Surrogate-model predictions

With ML-predicted HSE06, we obtain for interstitial Fe in the first coordination shell of the O vacancy in monoclinic HfO2 (P21/c) a binding energy (positive if they attract) (Fermi level at the conduction band's bottom) of 1.24 eV.